# Surrogate-model predictions for known or invented materials (not first-principles results)

The (010) face of Y₂AlRhO₆ (space group P2₁/c) (from the bulk band edges) was studied in ML-DFT-HSE06, where its VBM depth below vacuum equals 6.35 eV. Within ML-DFT-HSE06, the (001) face of Ba₃O₂Te (space group Pmmn) (from the bulk band edges) is found to have a VBM depth below vacuum of 3.86 eV. The (101̄0) face of SrCa₄P₈ (space group P321) (from the bulk band edges) was studied in ML-DFT-HSE06, where its VBM depth below vacuum equals 4.01 eV. The (110) surface of In2CTe (space group I-42d) (from the bulk band edges) was studied in ML-DFT-r2SCAN, where its VBM depth below vacuum equals 4.97 eV. Within ML-r2SCAN+rVV10, the (11-20) surface of Mg2CdAs2 (space group P3m1) (from the bulk band edges) is found to have a VBM depth below vacuum of 4.65 eV. Within ML-r2SCAN+U, the (100) face of α-Mn₂GeO₄ (from the bulk band edges) is found to have a VBM depth below vacuum of 4.74 eV. The (010) face of K₄Ga₃AlO₈ (space group Pca2₁) (from the bulk band edges) was studied in ML-DFT-r2SCAN, where its VBM depth below vacuum equals 4.57 eV. The (101̄4) face of Na₄BeP₂ (space group R3̄m) (from the bulk band edges) was studied in ML-DFT-HSE06, where its VBM depth below vacuum equals 3.42 eV. The (100) face of CdBe₃Te₄ (space group I4₁md) (from the bulk band edges) was studied in ML-r2SCAN+rVV10, where its VBM depth below vacuum equals 5.29 eV. The (100) surface of BeGa2Te4 (space group I-4) (from the bulk band edges) was studied in ML-DFT-HSE06, where its VBM depth below vacuum equals 5.75 eV. The (104) face of K₂SbF₅ (space group P4/mmm) (from the bulk band edges) was studied in ML-DFT-r2SCAN, where its VBM depth below vacuum equals 6.31 eV. Within ML-DFT-r2SCAN, the (100) surface of SrGd2HfO6 (space group Cmc21) (from the bulk band edges) is found to have a VBM depth below vacuum of 4.45 eV. Within ML-r2SCAN+U, the (011) face of CuZnF₄ (space group P2₁/c) (from the bulk band edges) is found to have a VBM depth below vacuum of 8.12 eV. The (110) face of Ra₂InNbO₆ (space group Fm3̄m) (from the bulk band edges) was studied in ML-DFT-HSE06, where its VBM depth below vacuum equals 6.98 eV. The (011̄) face of MgAl₂TiO₆ (space group P1) (from the bulk band edges) was studied in ML-DFT-HSE06, where its VBM depth below vacuum equals 8.41 eV. The (114) face of ScGe₂TaS₈ (space group I4̄m2) (from the bulk band edges) was studied in ML-DFT-r2SCAN, where its VBM depth below vacuum equals 6.26 eV. The (311) face of ZnS (space group Fm3̄m) (from the bulk band edges) was studied in ML-DFT-r2SCAN, where its VBM depth below vacuum equals 5.94 eV. The (01-11) surface of Gd2O2S (space group P-3m1) (from the bulk band edges) was studied in ML-DFT-r2SCAN, where its VBM depth below vacuum equals 5.63 eV. Within ML-DFT-HSE06, the (110) face of Ag₂SiSe₃ (space group Cmc2₁) (from the bulk band edges) is found to have a VBM depth below vacuum of 5.99 eV. Within ML-r2SCAN+U, the (100) face of TlV(AsO₄)₂ (space group C2/m) (from the bulk band edges) is found to have a VBM depth below vacuum of 8.22 eV. The (110) face of CaTiHfO₅ (space group C2/c) (from the bulk band edges) was studied in ML-DFT-r2SCAN, where its VBM depth below vacuum equals 7.02 eV. The (145̄0) face of AgSbO₃ (space group R3̄) (from the bulk band edges) was studied in ML-r2SCAN+U, where its VBM depth below vacuum equals 6.72 eV. Within ML-DFT-HSE06, the (112̄0) face of SrLa₂SnO₆ (space group R3̄) (from the bulk band edges) is found to have a VBM depth below vacuum of 6.37 eV. Within ML-DFT-r2SCAN, the (001) face of GdAg(SeO₄)₂ (space group P1̄) (from the bulk band edges) is found to have a VBM depth below vacuum of 7.20 eV.